Machine-learning estimates, not calculations

## α-Al2O3 (R-3c), Zr on Al's site next to interstitial Cu
ML-HSE results
binding energy of the complex (positive = bound) for Fermi energy at the valence band edge: -1.08 eV

## hexagonal GaN, chromium interstitial defect next to molybdenum substituting for gallium
ML-HSE results
binding energy of the complex (positive = bound) for neutral defects: 1.22 eV

## diamond cubic Si, cobalt interstitial defect next to a substitutional antimony dopant
ML-estimated HSE results
binding energy of the complex (positive = bound) for Fermi energy at the valence band edge: -0.46 eV

## 4H-SiC (P63mc, no. 186), vanadium substituting for silicon next to nickel substituting for carbon
estimated HSE results
binding energy of the complex (positive = bound) for neutral defects: 1.41 eV

## monoclinic HfO2 (P21/c), Cu on Hf's site next to In on Hf's site
surrogate HSE results
binding energy of the complex (positive = bound) for (Cu_{Hf}-In_{Hf})³⁻ from Cu_{Hf}²⁻ + In_{Hf}⁻: -0.15 eV